Values estimated by a neural network (not simulated directly):

| Crystal | Space group | System | Theory | Surface energy [J/m^2] |
|---|---|---|---|---|
| PbAg₂F₆ (lead silver fluoride) | P1̄, triclinic | (011) surface plane | ML-r2SCAN+rVV10 | 0.4 |
| Ba₅Ag₆Ge₂Te₉O₂ | P1̄, triclinic | (010) surface plane | ML-r2SCAN meta-GGA | 0.4 |
| Li-Ir-Pd-Rh compound Li₆IrPd₂Rh₃ | Fmmm, orthorhombic | (117) surface plane | ML-r2SCAN meta-GGA | 1.3 |
| Li-Sc compound LiSc₆ | P6₃/m, hexagonal | (0001) surface plane | ML-r2SCAN meta-GGA | 1.1 |
| MgPd₆As₂ (magnesium palladium arsenide) | C2/m, monoclinic | (001) surface plane | ML-r2SCAN meta-GGA | 1.0 |
| SrLaNiO₄ (strontium lanthanum nickel oxide) | P4̄2m, tetragonal | (100) surface plane | ML-r2SCAN meta-GGA | 1.2 |
| Ba₂LaAg₅Te₆ (barium lanthanum silver telluride) | C2/m, monoclinic | (311̄) surface plane | ML-r2SCAN+rVV10 | 0.5 |
| Nb₂Th₂ON₃ | R3̄m, rhombohedral | (011̄2) surface plane | ML-r2SCAN meta-GGA | 1.4 |